Estimated by a model fitted to DFT

{"formula": "tetragonal NbAs(103) grown on tetragonal VNi3(001)", "xc": "surrogate r²SCAN+rVV10", "ideal work of separation [J/m^2]": 3.63}
{"formula": "cubic Sc3InN(100) grown on hexagonal Os(0001)", "xc": "surrogate r²SCAN+rVV10", "ideal work of separation [J/m^2]": 3.75}
{"formula": "Pm-3m TbMg(110) on P42/m La2Pd2O5(110)", "xc": "surrogate r²SCAN+rVV10", "remark": "this method failed a lab check: work of separation", "ideal work of separation [J/m^2]": 3.17}
{"formula": "P63/mmc Cr2AlC(0001) on I41md TaAs(001)", "xc": "surrogate r²SCAN+rVV10", "ideal work of separation [J/m^2]": 5.33}